Estimates for ideal, clean interfaces

cubic Mg2Sn(111)/tetragonal ZnF2(101); ML-estimated r2SCAN+rVV10; work of separation: 0.97 J/m²
I4/mmm Pa(110) on P63/mmc Ru(0001); ML-estimated r2SCAN+rVV10; work of separation: 5.29 J/m²
TiSi2(001) (Fddd)/orthorhombic PtF4(010); ML-estimated r2SCAN+rVV10 (remark: this method failed a lab check: work of separation); work of separation: 4.15 J/m²
fcc Ac(111)/bcc Nb(100); ML-estimated r2SCAN+rVV10; work of separation: 2.51 J/m²
F-43m GaAs(110) on R-3m SrCN2(11-20); ML-estimated r2SCAN+rVV10; work of separation: 0.82 J/m²
tetragonal Ir3Si(101)/orthorhombic KO(111); ML-estimated r2SCAN+rVV10 (remark: this method failed a lab check: work of separation); work of separation: 0.67 J/m²
F-43m SiGe(110) on R-3m Ba3V2O8(01-12); ML-estimated r2SCAN+rVV10; work of separation: 0.94 J/m²
P63/m Ti3Se4(10-10) on Pm-3m YPd3(110); ML-estimated r2SCAN+rVV10; work of separation: 1.98 J/m²